According to ML-r²SCAN, Sr<sub>2</sub>Au<sub>4</sub>ZrAl<sub>3</sub> (P-4m2) has a density of states at the Fermi level of 0.532 per eV per atom.
At the ML-r²SCAN level, Ca3TaGa15BPt5 (P3m1) shows a density of states at the Fermi level of 0.275 per eV per atom.
At the ML-r²SCAN level, Ru<sub>2</sub>NiGa (I4/mmm) shows a density of states at the Fermi level of 0.706 per eV per atom.
At the ML-r²SCAN level, Os<sub>2</sub>AuGa<sub>3</sub> (P4/mmm) shows a density of states at the Fermi level of 0.249 per eV per atom.
According to ML-r²SCAN, Sr<sub>3</sub>YRu<sub>4</sub> (R-3m) has a density of states at the Fermi level of 0.73 per eV per atom.
According to ML-r²SCAN, PrVN<sub>2</sub> (C2) has a density of states at the Fermi level of 0.203 per eV per atom.
At the ML-r²SCAN level, Zr<sub>3</sub>Ag<sub>3</sub>Al (C2/m) shows a density of states at the Fermi level of 0.76 per eV per atom.
At the ML-r²SCAN level, In2AsS (P4/mmm) shows a density of states at the Fermi level of 0.243 per eV per atom.